{"compound": "AlO36Sc17", "space_group": "I-4m2", "method": "ML-r2SCAN", "formation energy [eV/atom]": -3.02}
{"compound": "BeS4Th5", "space_group": "R-3m", "method": "ML-r²SCAN+rVV10", "formation energy [eV/atom]": -1.61}